README: all listed values are machine-learned estimates of what the stated method would give and should not be cited as calculations or measurements. Some random noise has been added.

For a monovacancy with two Zn and two Ga substituted in its first shell in diamond-cubic Ge (Fd-3m), the total neutral-cluster binding energy at the ML-predicted hybrid DFT (HSE06) level of theory is about 3.0 eV.
In this work, the binding energy of the complex for neutral defects (isolated defects minus complex) for the Si_Ge-Cu_i associate in diamond-cubic Ge (Fd-3m, cubic) at the ML-predicted hybrid DFT (HSE06) level is 0.3 eV.
The ML-predicted hybrid DFT (HSE06) functional places the binding energy of the complex for neutral defects (> 0 is attractive) for substitutional Mg neighboring substitutional Y in α-germanium at 2.30 eV.
ML-predicted hybrid DFT (HSE06) | a substitutional La atom neighboring a Co interstitial in germanium | binding energy of the complex (isolated defects minus complex) for neutral pair from neutral constituents | 2.3 eV
Checked the ML-predicted hybrid DFT (HSE06) binding energy (positive if they attract) (between neutral defects) for an interstitial Cr atom neighboring substitutional Cd in germanium and got 1.39 eV.
System: Re on Si's site next to interstitial Fe in diamond cubic Si (Fd-3m); functional: ML-predicted hybrid DFT (HSE06); association energy (neutral pair from neutral constituents, positive if bound): 1.6 eV.
According to ML-predicted hybrid DFT (HSE06), the binding energy (neutral defects, energy released on pairing) for the Cr-Ca pair (Cr_i–Ca_Ge) in zinc-blende Si0.5Ge0.5 (F-43m, ordered alloy structure) equals 2.3 eV.
Here the total binding energy (energy released on assembling the neutral cluster from isolated neutral defects) for a vacancy with one As and two Zn on neighbouring lattice sites in α-Ge is given by ML-predicted hybrid DFT (HSE06) as 3.6 eV.
With exchange and correlation described by ML-predicted hybrid DFT (HSE06), the binding energy (positive if they attract) (between neutral defects) for the Sb_Ge–Se_Ge pair in diamond-cubic germanium is 0.41 eV.
Here the association energy (energy released on pairing) for neutral pair from neutral constituents for the manganese-zirconium pair (Mn_Ge–Zr_i) in diamond-cubic germanium is given by ML-predicted hybrid DFT (HSE06) as 2.15 eV.
Estimated binding energy (positive if they attract) (between neutral defects) for the Cᵢ–Zr(Si) center in zinc-blende SiGe (ordered alloy structure) (ML-predicted hybrid DFT (HSE06)): 1.60 eV.
The ML-predicted hybrid DFT (HSE06) value of the sequential binding energy (energy with which the preformed neutral cluster holds one further neutral interstitial) for α-Ge containing an interstitial W atom attached to a dopant-vacancy complex of composition BV is 4.5 eV.
Modelling a nearest-neighbor Ru_i–S_Si pair in diamond cubic Si with ML-predicted hybrid DFT (HSE06), one finds that the E_bind for neutral pair from neutral constituents (isolated defects minus complex) is 1.0 eV.
The ML-predicted hybrid DFT (HSE06) functional places the interstitial trapping energy for the defect in diamond cubic Si (Fd-3m) made by adding the Hf interstitial to a vacancy whose nearest neighbours include two Bi (remark: all defects neutral) at about 2.3 eV.
Note on the (C_{Si} + Sb_{Si}) complex in elemental silicon-I: binding energy (positive = bound) for neutral defects with ML-predicted hybrid DFT (HSE06) is 0.7 eV.
The ML-predicted hybrid DFT (HSE06) number for the incremental binding energy (separate cluster and interstitial minus the combined complex, all neutral) of the N interstitial bound to a vacancy decorated with three Bi on adjacent substitutional sites in diamond cubic elemental silicon is about 1.68 eV.
For the interstitial trapping energy (energy before capture minus energy after, neutral charge states throughout) for the complex formed when a single Nb interstitial joins a complex of one vacancy and four B on adjoining lattice sites in α-Ge, the ML-predicted hybrid DFT (HSE06) value is about 4.11 eV.
